Task: estimate the ML-r2SCAN shifted to the HSE06 gap result for monoclinic Ba2BiPuO6 (#12).
Answer: birefringence at a wavelength of 589 nm 0.054

Task: estimate the ML-r2SCAN shifted to the HSE06 gap result for trigonal Eu2(CO2)F2 (#164).
Answer: birefringence at a wavelength of 589 nm 0.175

Task: estimate the ML-r2SCAN+rVV10 shifted to the HSE06 gap result for C8K8EuNO9 (P-1).
Answer: birefringence at a wavelength of 589 nm 0.222

Task: estimate the ML-r2SCAN shifted to the HSE06 gap result for monoclinic TlBi3S18Br6 (#6).
Answer: birefringence at a wavelength of 589 nm 0.229

Q: What does ML-r2SCAN+U shifted to the HSE06 gap give for triclinic Sr16V7MoO32 (#2)?
A: The birefringence at a wavelength of 589 nm is 0.71.

Task: estimate the ML-r2SCAN shifted to the HSE06 gap result for monoclinic KLiBe2F6 (#15).
Answer: birefringence at a wavelength of 589 nm 0.0035

Task: estimate the ML-r2SCAN+U shifted to the HSE06 gap result for NiCo11O16 (P2/m).
Answer: birefringence at a wavelength of 589 nm 0.074

Task: estimate the ML-r2SCAN+rVV10 shifted to the HSE06 gap result for monoclinic Sr4Te2SeS (#10).
Answer: birefringence at a wavelength of 589 nm 0.0070

Q: What does ML-r2SCAN shifted to the HSE06 gap give for hexagonal GdAlF6 (#174)?
A: The birefringence at a wavelength of 589 nm is 0.0081.

Task: estimate the ML-r2SCAN+rVV10 shifted to the HSE06 gap result for triclinic Tb7SbH14IF7 (#1).
Answer: birefringence at a wavelength of 589 nm 0.59

Q: What does ML-r2SCAN+U shifted to the HSE06 gap give for tetragonal CsYTi2O8 (#82)?
A: The birefringence at a wavelength of 589 nm is 0.116.

Q: What does ML-r2SCAN+rVV10 shifted to the HSE06 gap give for triclinic C8H20Cu3V2O14P4 (#2)?
A: The birefringence at a wavelength of 589 nm is 0.103.

Q: What does ML-r2SCAN+U shifted to the HSE06 gap give for monoclinic ZnMoF5 (#14)?
A: The birefringence at a wavelength of 589 nm is 0.029.

Task: estimate the ML-r2SCAN+rVV10 shifted to the HSE06 gap result for orthorhombic GaOF (#62).
Answer: birefringence at a wavelength of 589 nm 0.044

Task: estimate the ML-r2SCAN+rVV10 shifted to the HSE06 gap result for tetragonal Rb2CeBr5Cl (#107).
Answer: birefringence at a wavelength of 589 nm 0.028

Q: What does ML-r2SCAN+rVV10 shifted to the HSE06 gap give for CsGd2Ag3Te5 (Cmcm)?
A: The birefringence at a wavelength of 589 nm is 0.28.

Q: What does ML-r2SCAN+rVV10 shifted to the HSE06 gap give for Rb2AgNbTe4 (I-42m)?
A: The birefringence at a wavelength of 589 nm is 0.37.

Q: What does ML-r2SCAN shifted to the HSE06 gap give for monoclinic RbCuF6 (#12)?
A: The birefringence at a wavelength of 589 nm is 0.157.

Task: estimate the ML-r2SCAN+U shifted to the HSE06 gap result for Ti3Fe11O20 (P1).
Answer: birefringence at a wavelength of 589 nm 0.26

Task: estimate the ML-r2SCAN shifted to the HSE06 gap result for monoclinic Li2Ge4O7 (#12).
Answer: birefringence at a wavelength of 589 nm 0.066

Q: What does ML-r2SCAN shifted to the HSE06 gap give for BaInCuS3 (C2/c)?
A: The birefringence at a wavelength of 589 nm is 0.223.

Task: estimate the ML-r2SCAN+rVV10 shifted to the HSE06 gap result for GeSb4Se7 (P21/m).
Answer: birefringence at a wavelength of 589 nm 1.17

Task: estimate the ML-r2SCAN shifted to the HSE06 gap result for triclinic Na3BiO3 (#2).
Answer: birefringence at a wavelength of 589 nm 0.096

Q: What does ML-r2SCAN+rVV10 shifted to the HSE06 gap give for triclinic C31H16ScF13N2 (#1)?
A: The birefringence at a wavelength of 589 nm is 0.50.